Surrogate-model predictions

Formula; Symmetry; Case; Method; Long-range migration barrier [eV]
ZnO; P63mc; interstitial selenium diffusion, wurtzite, charge +4; ML-predicted HSE06; 1.45